The ML-estimated volume per atom of ZnAs2SOF14 is roughly 14.65 Å³ per atom.